Output of a DFT surrogate for materials that may not exist:

We ran ML-r2SCAN+rVV10 with HSE06 band edges on the Al (110)/LiI (110) contact (remark: this method failed a lab check) and found that its Schottky barrier height for holes is 2.44 eV.

We ran ML-r2SCAN+rVV10 with HSE06 band edges on P63/mmc PtSn(10-10) on I4/mmm Ba4Sb2O(001) (remark: this method failed a lab check) and found that its Schottky barrier height for holes is 0.51 eV.

When Im-3m Ta(100) on Cmcm BaCu4S3(010) is calculated with ML-r2SCAN+rVV10 with HSE06 band edges (remark: this method failed a lab check), the Schottky barrier height for holes is 0.90 eV.

When the ZrTe (101̄0)/BaO (100) contact, coincidence cell 2 is calculated with ML-r2SCAN+rVV10 with HSE06 band edges (remark: this method failed a lab check), the Schottky barrier height for holes is 0.62 eV.

We ran ML-r2SCAN+rVV10 with HSE06 band edges on P-3m1 Sb2Te(0001) on P-3m1 SrMg2N2(10-11) (remark: this method failed a lab check) and found that its Schottky barrier height for holes is 0.52 eV.

We ran ML-r2SCAN+rVV10 with HSE06 band edges on the Ti (0001)/CdF₂ (111) contact, coincidence cell 2 (remark: this method failed a lab check) and found that its Schottky barrier height for holes is 5.07 eV.

We ran ML-r2SCAN+rVV10 with HSE06 band edges on the Mo₂C (111)/SnF₄ (001) contact (remark: this method failed a lab check) and found that its Schottky barrier height for holes is 5.46 eV.

When the TiN (100)/Y₂GeO₅ (201̄) contact is calculated with ML-r2SCAN+rVV10 with HSE06 band edges (remark: this method failed a lab check), the Schottky barrier height for holes is 4.79 eV.

When Pm-3m YAg(100) on Fm-3m PbSe(100) is calculated with ML-r2SCAN+rVV10 with HSE06 band edges (remark: this method failed a lab check), the Schottky barrier height for holes is 0.41 eV.

When the fcc Co (111)/Ba₄Ta₂O₉ (0001) contact is calculated with ML-r2SCAN+rVV10 with HSE06 band edges (remark: this method failed a lab check), the Schottky barrier height for holes is 1.11 eV.

We ran ML-r2SCAN+rVV10 with HSE06 band edges on the YAg (110)/BAsO₄ (100) contact (remark: this method failed a lab check) and found that its Schottky barrier height for holes is 5.24 eV.

When the CuAl₂ (110)/Ba₃P₂O₈ (0001) contact is calculated with ML-r2SCAN+rVV10 with HSE06 band edges (remark: this method failed a lab check), the Schottky barrier height for holes is 4.03 eV.

We ran ML-r2SCAN+rVV10 with HSE06 band edges on Fm-3m YSb(100) on R-3m CaGa2As2(11-20) (remark: this method failed a lab check) and found that its Schottky barrier height for holes is -0.40 eV.

When the TiW (100) [bcc (100)]/KCl (100) contact is calculated with ML-r2SCAN+rVV10 with HSE06 band edges (remark: this method failed a lab check), the Schottky barrier height for holes is 5.59 eV.

We ran ML-r2SCAN+rVV10 with HSE06 band edges on the LaGa₂ (0001)/InGaAs₂ (100) [zincblende (110)] contact (remark: this method failed a lab check) and found that its Schottky barrier height for holes is 0.61 eV.

When the NiGe (001)/perovskite CaSnO₃ (001) contact, coincidence cell 2 is calculated with ML-r2SCAN+rVV10 with HSE06 band edges (remark: this method failed a lab check), the Schottky barrier height for holes is 3.51 eV.